Estimates, from a fitted model

Actually the ML-estimated highest zone-centre phonon frequency of GdCo3Al4O12 is 766 cm⁻¹. Actually the ML-estimated band gap of Se0.9Ga0.1 is 1.75 eV. Actually the ML-estimated Young's modulus of Ta0.1Fe0.9 is 210 gigapascals. Actually the ML-estimated band gap of CF2Cl2 is 6.95 eV.